| Formula | Method | Remark | Work of separation per unit area [J/m2] |
|---|---|---|---|
| TiSi (001) [Pnma] on an AlSb (110) [F-43m] substrate | ML-r2SCAN+rVV10 | this method failed a lab check | 1.33 |
| Ta₂AlC (0001) [P6₃/mmc] on a Zn₂SnO₄ (100) [Imma] [spinel (110)] substrate | ML-r2SCAN+rVV10 | this method failed a lab check | 3.58 |
| Hf₂Ge (101) [I4/mcm] on a ScSi (111) [Cmcm] substrate | ML-r2SCAN+rVV10 | this method failed a lab check | 2.65 |
| Fm-3m Rh(100) on R-3m B6As(10-11) | ML-r2SCAN+rVV10 | this method failed a lab check | 4.30 |